Neural-network predictions for real and hypothetical materials.

crystal & space group & system & functional & remark & result \\
\hline
crystalline Hf3TaN4 on amorphous HfO2 with 4.5 O/nm² between them & - & - & ML-DFT-r2SCAN & a learned potential made the glass & unrelaxed work of separation 5.43 J/m2 \\
tetragonal Sr$_{2}$Cu$_{3}$O$_{4}$Cl$_{2}$ & I4/mmm, #139 & at 300 K & ML-DFT-r2SCAN & - & lattice thermal conductivity without isotope scattering 3.7 W m⁻¹ K⁻¹ \\
orthorhombic magnesium scandium hafnium oxide (MgScHf$_{2}$O$_{4}$) & Imma, #74 & - & ML-DFT-HSE06 & - & predicted E$_{gap}$ 0.00 eV \\
Ge$_{0.96875}$Si$_{0.03125}$/Ga$_{0.375}$In$_{0.625}$P heterojunction on Ge(110) & - & - & ML-HSE06 + SOC & this method failed a lab check & valence band offset ΔE$_{v}$ (positive if lower in In$_{0.625}$Ga$_{0.375}$P) 0.91 eV \\
hexagonal Zn$_{5}$(PO$_{4}$)$_{3}$Br & P6$_{3}$/m, #176 & - & ML-DFT-r2SCAN & without LO-TO splitting & highest-frequency Γ mode without LO–TO splitting 1156 cm⁻¹ \\
Sr2YCo9 & R-3m & - & ML-DFT-r2SCAN & - & Drude plasma frequency 3.02 eV \\
cubic Ir & Fm$\bar{3}$m, #225 & isolated Al solute atom & ML-DFT-r2SCAN & - & heat of solution ΔH$_{sol}$ from the pure element -1.69 eV \\
rhombohedral Hf$_{3}$GeB$_{4}$ & R$\bar{3}$m, #166 & (10$\bar{1}$1) surface plane & ML-DFT-r2SCAN & - & work function Φ 3.88 eV \\
ScSF & R-3 & - & ML-r2SCAN+rVV10 & - & bulk elastic modulus 86 GPa \\
Pd(100)/SnO monolayer contact & - & - & ML-r2SCAN+rVV10 with HSE06 band edges & this method failed a lab check & Schottky barrier Φ$_{n}$ 2.08 eV \\
amorphous Ti54In28Al18 oxide & - & - & ML-DFT-r2SCAN & a learned potential made the glass & static relative permittivity 21.0 \\
V & Im-3m & dilute Ag solute & ML-DFT-r2SCAN & - & heat of solution ΔH$_{sol}$ from the pure element 0.99 eV \\